According to ML-RPBE, monoclinic La8Sc6Ga5Au4(201) in Pm, no. 6 has an E_ads of OH (RPBE) of -2.31 eV.
At the ML model of the study of adsorption in HSE06 (starting from r2SCAN's structures) level, the (0001) surface of W3Ru2C4 in P63/mmc shows a hydrogen adsorption energy calculated with the HSE06 hybrid functional of -0.71 eV.
At the ML-r2SCAN, quasi-harmonic to first order level, orthorhombic TbScAl2O6 in Pmn2_1, no. 31 shows an average linear CTE at room temperature (r2SCAN) of 7.0 ppm/K.
At the ML-r2SCAN with HSE06 band edges level, the Pt2Si/4H-SiC(000-1) metal-semiconductor junction (remark: this method failed a lab check) shows a barrier height Φ_Bn of 1.18 eV.